Rough figures, taken from calculations and perturbed at random

monoclinic HfO₂, complex formed by C on the O site and the Cu interstitial | approximate hybrid DFT (HSE06) (remark: a level of C_O–Cu_i may be missing) | transition level above valence band (0/-1) 3 eV
alpha-Al₂O₃, complex formed by Ge on the Al site and Ti on the Al site | approximate hybrid DFT (HSE06) | transition level above valence band (-1/-2) 6.3 eV
monoclinic ZrO₂, complex formed by Ca on the Zr site and Cl on the O site | approximate hybrid DFT (HSE06) (remark: the host may rearrange around Ca_Zr–Cl_O(+3); Ca_Zr–Cl_O(+3) may not be converged; the host may rearrange around Ca_Zr–Cl_O(+2); a lower state of Ca_Zr–Cl_O(+2) may be missing) | transition level above valence band (+3/+2) 0.24 eV